These calculated values have been blurred a little, so none is exact

monoclinic ZrO2, F_i interstitial beside substitutional Si on the Zr sublattice by approximate HSE06 (remark: some electrons of Si_Zr–F_i(-3) may be the host's own; Si_Zr–F_i can rearrange into a lower defect) → transition level below conduction band (-1/-3) 0.12 eV
HfZrO4 (space group Pc), single La atom replacing Hf in the first coordination shell of N occupying one O site, an ordered alloy by approximate HSE06 → complex binding energy for total charge +2 1.61 eV
3C-SiC, complex of an O_C substitution and a C vacancy by approximate HSE06 → +1/0 level relative to the VBM 1.32 eV
polar orthorhombic HfO2, Ta occupying one Hf site as a nearest neighbour of a single C atom replacing O by approximate HSE06 → transition level above valence band (+3/-1) 2.93 eV
InGaZnO4 (space group P2/m), O atom at an interstitial site beside Mg substituting for Zn, an ordered alloy by approximate HSE06 → binding energy of the complex formed via Mg_Zn(0) + O_i(+1) + h⁺ → Mg_Zn–O_i(+2) 0.59 eV
β-Ga2O3 (space group C2/m), substitutional Mg on the Ga sublattice next to interstitial H by approximate HSE06 → binding energy with pair and constituents neutral 4.11 eV
alpha-Al2O3, Si_Al-H_i complex by approximate HSE06 → binding energy (attraction positive) for Si_Al(+1) + H_i(-1) → Si_Al–H_i(0) 0.29 eV
β-Si3N4, interstitial P atoms in the -1 charge state by approximate r2SCAN → migration energy (along [0 0 1]) 0.38 eV
Cu2O (space group Pn-3m), Zn_Cu-V_O pair by approximate HSE06 → binding energy for E_F pinned at the valence band's top 0.08 eV
wurtzite GaN, single In atom replacing Ga adjacent to the N vacancy by approximate HSE06 → +2/+1 level relative to the VBM -0.31 eV
CdTe (space group F-43m), Al(Cd) diffusing via V(Cd) carrying total charge -1, zinc-blende by approximate r2SCAN → migration barrier (in all three dimensions) 1.78 eV
wurtzite AlN, Zr on Al's site next to a vacancy of Al by approximate HSE06 (remark: at or just beyond a band edge in HSE06) → energy of the -2/-3 transition above the valence band top 6.15 eV
BAs (space group F-43m), -2 state of C on interstitial sites, zinc-blende by approximate HSE06 → energy barrier for diffusion (excluding formation) (at least along [0 0 1]) 1.88 eV
Si-I, F at an interstitial site paired with one Ge atom in place of a host Si atom at nearest-neighbour distance by approximate HSE06 → binding energy for all-neutral constituents 0.11 eV
bixbyite Y2O3, one H atom in an interstitial position directly beside a vacancy left by a missing O atom by approximate HSE06 (remark: the atom fills the vacancy) → charge transition level (+3/+1) below the conduction band minimum 4.11 eV
α-quartz SiO2, Cu interstitial beside C on the O site by approximate HSE06 → energy released by the reaction C_O(+1) + Cu_i(+1) → C_O–Cu_i(+2) 0.66 eV